crystal; symmetry; functional; plasma frequency [eV]
Fe14Si3Ir49Pt2; C2/m; ML-r²SCAN; 2.7